- F-43m BP(110) on I-42m Cu2ZnSiTe4(110): ML-r²SCAN+rVV10 (remark: this method failed a lab check) work of separation (WoS) 0.86 J/m²
- film of YSi2 (001) [I41/amd] on Al2O3 (0001) [R-3c]: ML-r²SCAN+rVV10 (remark: this method failed a lab check) work of separation (WoS) 1.00 J/m²
- film of BaO (100) [Fm-3m] on Au (111) [Fm-3m]: ML-r²SCAN+rVV10 (remark: this method failed a lab check) work of separation (WoS) 0.78 J/m²
- film of ZrOS (100) [P213] on Ba2ZnBi2 (010) [Ibam]: ML-r²SCAN+rVV10 (remark: this method failed a lab check) work of separation (WoS) 1.21 J/m²
- film of Cu3NbSe4 (110) [P-43m] on SiC2N4 (110) [Pn-3m]: ML-r²SCAN+rVV10 (remark: this method failed a lab check) work of separation (WoS) 0.43 J/m²
- Pm-3m ZrRh3(111) on Pmmn CrSBr(001), fit 2: ML-r²SCAN+rVV10 (remark: this method failed a lab check) work of separation (WoS) 1.05 J/m²
- film of LiZnP (110) [F-43m] on Ba4As2O (001) [I4/mmm]: ML-r²SCAN+rVV10 (remark: this method failed a lab check) work of separation (WoS) 0.71 J/m²
- Fd-3m ZrW2(111) on P63/mmc Ru(0001), fit 2: ML-r²SCAN+rVV10 (remark: this method failed a lab check) work of separation (WoS) 5.98 J/m²
- film of LiC (101) [Immm] on Li2S (110) [Fm-3m]: ML-r²SCAN+rVV10 (remark: this method failed a lab check) work of separation (WoS) 0.54 J/m²
- film of PdCoO2 (01-12) [R-3m] on Lu2Si2O7 (110) [C2/m], lattice match 2: ML-r²SCAN+rVV10 (remark: this method failed a lab check) work of separation (WoS) 1.21 J/m²
- film of KNdS2 (10-14) [R-3m] on Ba2CaWO6 (110) [I4/m]: ML-r²SCAN+rVV10 (remark: this method failed a lab check) work of separation (WoS) 1.20 J/m²
- film of GeSe (100) [Pnma] on BaCu2O2 (001) [I41/amd]: ML-r²SCAN+rVV10 (remark: this method failed a lab check) work of separation (WoS) 0.86 J/m²
- film of KPrS2 (0001) [R-3m] on LaCuO2 (01-12) [R-3m]: ML-r²SCAN+rVV10 (remark: this method failed a lab check) work of separation (WoS) 0.35 J/m²
- film of Al (100) [Fm-3m] on ZrO2 (111) [Fm-3m]: ML-r²SCAN+rVV10 (remark: this method failed a lab check) work of separation (WoS) 0.90 J/m²
- I4/mmm Bi2O2Se(103) on Pbam Bi2Al4O9(010): ML-r²SCAN+rVV10 (remark: this method failed a lab check) work of separation (WoS) 0.50 J/m²
- I-4 BAsO4(100) on Immm LiC(112): ML-r²SCAN+rVV10 (remark: this method failed a lab check) work of separation (WoS) 0.64 J/m²
- film of Sr (0001) [P63/mmc] on ScS (100) [Fm-3m]: ML-r²SCAN+rVV10 (remark: this method failed a lab check) work of separation (WoS) 0.81 J/m²
- film of TiIr3 (110) [Pm-3m] on Cu (100) [Fm-3m], lattice match 3: ML-r²SCAN+rVV10 (remark: this method failed a lab check) work of separation (WoS) 3.95 J/m²
- I-42d CdSnP2(110) on Pnnm FeAs2(001): ML-r²SCAN+rVV10 (remark: this method failed a lab check) work of separation (WoS) 1.69 J/m²
- film of Fe (100) [Im-3m] on Ta4AlC3 (0001) [P63/mmc]: ML-r²SCAN+rVV10 (remark: this method failed a lab check) work of separation (WoS) 4.28 J/m²
- I-42d AgInS2(110) on Pca21 ZrO2(100): ML-r²SCAN+rVV10 (remark: this method failed a lab check) work of separation (WoS) 0.83 J/m²
- R-3c GaF3(10-14) on Imma NiFe2O4(010) [spinel (110)], fit 2: ML-r²SCAN+rVV10 (remark: this method failed a lab check) work of separation (WoS) 2.30 J/m²
- film of ZrRh3 (100) [Pm-3m] on Cu (111) [Fm-3m], lattice match 4: ML-r²SCAN+rVV10 (remark: this method failed a lab check) work of separation (WoS) 3.86 J/m²
- film of LiTl (110) [Pm-3m] on AgGaSe2 (101) [I-42d]: ML-r²SCAN+rVV10 (remark: this method failed a lab check) work of separation (WoS) 0.98 J/m²